Estimates, from a fitted model

For Zr0.5Hf0.5C, the room-temperature ML-estimated hardness is 26.7 GPa.